Estimates for ideal, clean interfaces

| Compound | Theory | Remark | Result |
|---|---|---|---|
| P63/mmc Pt2Si3(0001) on I4/m Ti4O5(001) | ML-predicted r2SCAN+rVV10 | - | work per unit area to separate the interface into two free surfaces 2.1 J/m² |
| cubic LaSn₃(110) grown on cubic Ir(111) | ML-predicted r2SCAN+rVV10 | - | work per unit area to separate the interface into two free surfaces 2.99 J/m² |
| Fd-3m ZnGa2O4(100) on Pbcm CaNb2O4(100) | ML-predicted r2SCAN+rVV10 | - | work per unit area to separate the interface into two free surfaces 2.15 J/m² |
| Pb(001) on HfSiO4(101) (zircon structure) | ML-predicted r2SCAN+rVV10 | this method failed a lab check: a work of adhesion's change between two substrates | reversible work per unit area to separate the interface into two free surfaces 0.67 J/m² |
| R-3m PtTe(0001) on R-3c Al2O3(01-12) | ML-predicted r2SCAN+rVV10 | this method failed a lab check: work of separation | work per unit area to separate the interface into two free surfaces 0.48 J/m² |
| fluorite-type HgF₂(110) grown on rhombohedral AgInO₂(01-12) | ML-predicted r2SCAN+rVV10 | - | work per unit area to separate the interface into two free surfaces 1.21 J/m² |
| tetragonal CuAl₂(110) grown on cubic CoSi(110) | ML-predicted r2SCAN+rVV10 | - | work per unit area to separate the interface into two free surfaces 2.78 J/m² |
| cubic GaP(110) grown on orthorhombic KAuO₂(011) | ML-predicted r2SCAN+rVV10 | - | work per unit area to separate the interface into two free surfaces 0.75 J/m² |
| Rh(111) on a ZrO₂(110) (polar orthorhombic hafnia type) substrate | ML-predicted r2SCAN+rVV10 | this method failed a lab check: a work of adhesion's change between two substrates | reversible work per unit area to separate the interface into two free surfaces 1.81 J/m² |
| β′-NbRu(110) grown on orthorhombic SrZrO₃(010) | ML-predicted r2SCAN+rVV10 | this method failed a lab check: work of separation | work per unit area to separate the interface into two free surfaces 2.29 J/m² |
| marcasite-type CuSe₂(101) grown on tetragonal TiAl₃(001) | ML-predicted r2SCAN+rVV10 | - | work per unit area to separate the interface into two free surfaces 2.73 J/m² |
| trigonal NiTe₂(0001) grown on cubic GaP(100) | ML-predicted r2SCAN+rVV10 | this method failed a lab check: work of separation | work per unit area to separate the interface into two free surfaces 0.42 J/m² |
| Fm-3m Rh(100) on F-43m GaP(110) | ML-predicted r2SCAN+rVV10 | this method failed a lab check: work of separation | work per unit area to separate the interface into two free surfaces 3.7 J/m² |
| P63/mcm Hf5Al3N(10-11) on P63/mcm Hf5Ge3(10-11) | ML-predicted r2SCAN+rVV10 | - | work per unit area to separate the interface into two free surfaces 3.77 J/m² |
| rhombohedral Al₂O₃(0001) grown on trigonal CaMg₂Sb₂(10-11) | ML-predicted r2SCAN+rVV10 | - | work per unit area to separate the interface into two free surfaces 1.49 J/m² |
| WC-type MoP(0001) grown on cubic YB₆(111) | ML-predicted r2SCAN+rVV10 | - | work per unit area to separate the interface into two free surfaces 3.87 J/m² |
| cubic LaSe(100) grown on CdSb-type ZnAs(010) | ML-predicted r2SCAN+rVV10 | this method failed a lab check: work of separation | work per unit area to separate the interface into two free surfaces 1.26 J/m² |
| antiperovskite Ti₃AlN(110) grown on rhombohedral RbSmSe₂(0001) | ML-predicted r2SCAN+rVV10 | this method failed a lab check: work of separation | work per unit area to separate the interface into two free surfaces 0.53 J/m² |
| defect chalcopyrite ZnAl₂Se₄(100) grown on tetragonal BaSrTi₂O₆(110) [perovskite (100)] | ML-predicted r2SCAN+rVV10 | - | work per unit area to separate the interface into two free surfaces 0.4 J/m² |
| tetragonal WSi₂(101) grown on bcc W(100) | ML-predicted r2SCAN+rVV10 | - | work per unit area to separate the interface into two free surfaces 4.93 J/m² |
| post-perovskite CaPtO₃(110) grown on hexagonal AlN(11-20) | ML-predicted r2SCAN+rVV10 | - | work per unit area to separate the interface into two free surfaces 2.47 J/m² |
| rhombohedral Bi₂Te₂Se(0001) grown on hexagonal InGaO₃(0001) | ML-predicted r2SCAN+rVV10 | - | work per unit area to separate the interface into two free surfaces 0.25 J/m² |
| B2 HoMg(100) grown on tetragonal Sr₂TiO₄(001) | ML-predicted r2SCAN+rVV10 | this method failed a lab check: work of separation | work per unit area to separate the interface into two free surfaces 2.37 J/m² |
| Cu3Au-type PaIr₃(100) grown on cubic NiAl(110) | ML-predicted r2SCAN+rVV10 | - | work per unit area to separate the interface into two free surfaces 4.42 J/m² |
| Fd-3m Bi2Ru2O7(110) on P63/mcm Ti5Si3(10-10) | ML-predicted r2SCAN+rVV10 | - | work per unit area to separate the interface into two free surfaces 4.73 J/m² |
| orthorhombic Pd₂B(101) grown on rhombohedral Ni₃C(11-23) | ML-predicted r2SCAN+rVV10 | - | work per unit area to separate the interface into two free surfaces 3.68 J/m² |
| P3121 IrGe4(10-10) on Im-3m Li(110) | ML-predicted r2SCAN+rVV10 | - | work per unit area to separate the interface into two free surfaces 2.08 J/m² |
| rhombohedral BaSiF₆(10-10) grown on tetragonal ZrO₂(001) | ML-predicted r2SCAN+rVV10 | - | work per unit area to separate the interface into two free surfaces 0.47 J/m² |
| hexagonal Hf₅Ge₃(10-11) grown on tetragonal Ta₂Ni(101) | ML-predicted r2SCAN+rVV10 | - | work per unit area to separate the interface into two free surfaces 4.09 J/m² |
| orthorhombic YGe(001) grown on hexagonal BaAg₅(11-21) | ML-predicted r2SCAN+rVV10 | - | work per unit area to separate the interface into two free surfaces 1.58 J/m² |
| P-62m SrAs(10-10) on Pa-3 PtAs2(110) | ML-predicted r2SCAN+rVV10 | - | work per unit area to separate the interface into two free surfaces 1.88 J/m² |
| orthorhombic Te₂SO₇(010) grown on tetragonal RbN₃(001) | ML-predicted r2SCAN+rVV10 | - | work per unit area to separate the interface into two free surfaces 0.32 J/m² |